A fitted model's guesses for materials that may not exist (not first-principles results):

Task: estimate the ML-r2SCAN+rVV10 result for Cs<sub>2</sub>HfI<sub>2</sub>At<sub>4</sub> in I4/mmm.
Answer: m<sub>h</sub> (∥ ab) 1.1 m0

Q: What does ML-r2SCAN give for Ag<sub>5</sub>Sb<sub>4</sub> in I4/mmm?
A: The elastic stiffness C12 is 57 GPa.

Task: estimate the ML-r2SCAN+U result for Na<sub>3</sub>NpCrPtF<sub>12</sub> in P-1.
Answer: mean-field transition temperature T<sub>MF</sub> 11 K

Task: estimate the ML-r2SCAN+rVV10 and r2SCAN result for AgBAl4Te8 in C2.
Answer: largest energy harvesting figure of merit e<sub>31</sub>,f²/ε 0.2 GPa

Q: What does ML-r2SCAN shifted to the HSE06 gap give for ErPtF7 in P21/c?
A: The birefringence in the long-wavelength limit is 0.018.

Task: estimate the ML-r2SCAN result for Na<sub>2</sub>Ti<sub>3</sub>O<sub>7</sub> in P2<sub>1</sub>/c.
Answer: estimated hydrostatic deformation potential of the gap (dE_g/dlnV) -1.3 eV

Task: estimate the ML-r2SCAN result for LaIr<sub>3</sub> in P6<sub>3</sub>/mmc.
Answer: Debye-averaged speed of sound 2.2 km/s

Q: What does ML-r2SCAN with HSE06 band edges give for the TiSb<sub>2</sub>/Ga<sub>2</sub>AsSb(001) metal-semiconductor junction (remark: this method failed a lab check)?
A: The Schottky barrier to the valence band is 0.3 eV.